Surrogate-model predictions for materials that may not exist (not calculations)

MgRhZnGa (#216) by ML-DFT (r2SCAN) → estimated VBM–CBM gap 0.00 eV
CaScRuO6 (P-31c) by ML-DFT (r2SCAN) → estimated VBM–CBM gap 0.00 eV
Y5Rh2In4 (#55) by ML-DFT (r2SCAN) → estimated VBM–CBM gap 0.00 eV
ScRuB (P4/mmm) by ML-vdW-DF3-opt2 → estimated VBM–CBM gap 0.00 eV
Dy3CrRh2Se6S3 (#62) by ML-DFT (r2SCAN) (remark: 4f levels left out) → estimated VBM–CBM gap 0.66 eV
Rb(IF5)2(HF2) (#140) by ML-DFT (r2SCAN) → estimated VBM–CBM gap 5.31 eV
Al4V9Zn2Co12Ni9 (P1) by ML-DFT (r2SCAN) → estimated VBM–CBM gap 0.00 eV
Rb2KTlCl4 (#10) by ML-r²SCAN+rVV10 → estimated VBM–CBM gap 4.37 eV